Surrogate-model predictions

When I4/mmm In(110) on Cmcm BaPd(010) is calculated with ML-estimated r2SCAN+rVV10, the W_sep is 1.32 J/m^2.

When a Pb(001)/Ni2B(112) (CuAl2 structure) stack is calculated with ML-estimated r2SCAN+rVV10 (remark: this method has passed no lab check, and failed one on pairs that react), the W_sep is 2.18 J/m^2.